Estimated by a model fitted to DFT

## Fm-3m Cu(110) on Cmcm InI(010)
ML-predicted r2SCAN+rVV10 results
remark: this method failed a lab check: work of separation
work of separation (WoS): 1.12 J/m2

## monoclinic TiO(201)/cubic Li2S(110) interface
ML-predicted r2SCAN+rVV10 results
remark: this method failed a lab check: work of separation
work of separation (WoS): 1.02 J/m2

## orthorhombic Co2Si(001)/hexagonal NiSb(10-11) interface
ML-predicted r2SCAN+rVV10 results
work of separation (WoS): 3.1 J/m2

## P63/mmc Ti(10-10) on R-3c Ni3C(01-12)
ML-predicted r2SCAN+rVV10 results
work of separation (WoS): 5.42 J/m2

## P6/mmm TiB2(0001) on P6322 BaAl2O4(10-10)
ML-predicted r2SCAN+rVV10 results
remark: this method failed a lab check: work of separation
work of separation (WoS): 2.52 J/m2

## fcc Rh(110)/orthorhombic Ge2ON2(110) interface
ML-predicted r2SCAN+rVV10 results
remark: this method failed a lab check: work of separation
work of separation (WoS): 2.33 J/m2

## monoclinic HfO2(10-1)/tetragonal AgLaOS(001) interface
ML-predicted r2SCAN+rVV10 results
work of separation (WoS): 0.89 J/m2

## tetragonal V3B2(110)/rhombohedral Cs2O(10-14) interface
ML-predicted r2SCAN+rVV10 results
remark: this method failed a lab check: work of separation
work of separation (WoS): 1.85 J/m2